Machine-learning estimates, not calculations

{"compound": "wurtzite gallium(III) nitride", "space_group": "P63mc, hexagonal", "system": "La_Ga–C_N center", "method": "estimated hybrid DFT (HSE06)", "remark": "shallow levels aren't counted", "transition level above valence band (+5/+3) [eV]": 0.23}
{"compound": "hexagonal lanthanum(III) oxide", "system": "V_La–C_O center", "method": "ML-estimated hybrid DFT (HSE06)", "remark": "shallow levels aren't counted", "transition level above valence band (-3/-4) [eV]": 3.93}
{"compound": "4H-carborundum", "space_group": "P63mc, hexagonal", "system": "Ti_Si–In_Si center", "method": "estimated hybrid DFT (HSE06)", "remark": "shallow levels aren't counted", "transition level above valence band (0/-1) [eV]": 0.33}
{"compound": "monoclinic ZrO2", "space_group": "P21/c", "system": "Ca on Zr's site next to Li on Zr's site", "method": "estimated hybrid DFT (HSE06)", "remark": "shallow levels aren't counted", "transition level above valence band (0/-1) [eV]": 1.05}
{"compound": "ferroelectric orthorhombic hafnium dioxide", "system": "F_i–Sn_Hf center", "method": "surrogate hybrid DFT (HSE06)", "remark": "shallow levels aren't counted", "transition level above valence band (0/-1) [eV]": 1.2}
{"compound": "c-indium sesquioxide", "system": "Sn_In–Ca_In center", "method": "estimated hybrid DFT (HSE06)", "remark": "shallow levels aren't counted", "transition level above valence band (+1/0) [eV]": 0.36}
{"compound": "wurtzite AlN", "space_group": "P63mc", "system": "Ga on Al's site next to interstitial H", "method": "surrogate hybrid DFT (HSE06)", "remark": "shallow levels aren't counted", "transition level above valence band (+1/-1) [eV]": 3.28}
{"compound": "beta-trisilicon tetranitride", "system": "P_Si–Hf_Si center", "method": "estimated hybrid DFT (HSE06)", "remark": "shallow levels aren't counted", "transition level above valence band (-2/-3) [eV]": 4.89}
{"compound": "zinc-blende GaSb", "space_group": "F-43m", "system": "Y on Ga's site next to interstitial H", "method": "surrogate hybrid DFT (HSE06)", "remark": "shallow levels aren't counted", "transition level above valence band (+1/-1) [eV]": 0.48}
{"compound": "anatase titania", "system": "N_O–B_Ti center", "method": "ML-predicted hybrid DFT (HSE06)", "remark": "shallow levels aren't counted", "transition level above valence band (+6/+4) [eV]": 1.51}
{"compound": "HfZrO4", "space_group": "Pc", "system": "La on Hf's site next to S on O's site, an ordered alloy", "method": "estimated hybrid DFT (HSE06)", "remark": "shallow levels aren't counted", "transition level above valence band (+3/+1) [eV]": 1.69}
{"compound": "alpha-aluminium oxide", "system": "O_i–V_Al center", "method": "ML-predicted hybrid DFT (HSE06)", "remark": "shallow levels aren't counted", "transition level above valence band (+1/0) [eV]": 1.24}